Neither calculated nor measured, every value below is a machine-learned model's estimate of what the named method would find. Some random noise has been added.

At the ML-predicted r2SCAN level, the best-site segregation energy (interface minus semiconductor interior) for interstitial Ni at the Si(111) face beneath a layer of Ti3Ga (relaxed from COD 1523233) (remark: an idealized interface) is -1.03 eV.
In the case of the TaNi2/Si(111) heterointerface hosting an extra Ta atom between lattice sites (remark: an idealized interface), the segregation energy (negative when the best interface site is more stable than a site inside the semiconductor) from ML-predicted r2SCAN is -2.5 eV.
Going by ML-predicted HSE06, the binding energy (separated minus paired, all defects neutral) for substitutional Ta on the La site next to a single Zn interstitial in LaAlO3 should be 4.0 eV.
The relaxed work of separation (cost per unit area of detaching the film, with the impurity on the more favourable face) obtained with ML-predicted r2SCAN for Mo-ended SrMoO3(001) (cubic perovskite structure) coated with In(101), with C at an areal density of 11.5 nm^-2 at the boundary (remark: not checked against measurements) is 0.5 J/m2.
Checked the ML-predicted HSE06 pair stabilization energy (energy saved by combining two neutral defects into a neutral complex) for substitutional F on the Se site paired with P on the Se sublattice at nearest-neighbour distance in monolayer WSe2 and got 1.74 eV.
Checked the ML-predicted HSE06 binding energy for the V_Ga defect and the Y-on-Ga substitution in adjacent positions in the zinc-blende GaP lattice (remark: all defects neutral) and got 0.87 eV.
For the K/SiGe(110) heterointerface hosting the Be-on-Si substitution (remark: an idealized interface), the energy of segregation (dopant at the optimal interface site minus dopant in the semiconductor) at the ML-predicted r2SCAN level of theory is -1.1 eV.
In ML-predicted r2SCAN, the segregation energy per dopant atom associated with Ge on a host lattice site at the plane of contact between CrGe (FeSi type) and Si(111) (remark: an idealized interface) is about 0.1 eV.
ML-predicted r2SCAN puts the solute segregation energy (energy with the dopant at its preferred interface site less that with it in the semiconductor) for the amorphous Hf0.5Zr0.5O1.45N0.36/Si(001) interface with an extra Zn atom between lattice sites (remark: an idealized interface; a learned potential made the glass) at about -1.93 eV.
The predicted relaxed separation work for the Pb(001)-on-Si-ended Mo3Si(110) (A15 structure) interface carrying 6.4e14 atoms/cm² of H (remark: not checked against measurements), using ML-predicted r2SCAN, is 0.88 J/m2.
Q: What is the ML-predicted HSE06 defect-pair binding energy for a pair of adjacent defects in In2O3 (Ia-3) comprising the Ti interstitial and one vanadium atom in an interstitial position (remark: all defects neutral)? A: about -0.1 eV.
ML-predicted HSE06 predicts the neutral-state binding energy for β-Si3N4 with one Ti atom in an interstitial position sitting right next to one H atom in an interstitial position to be 2.11 eV.
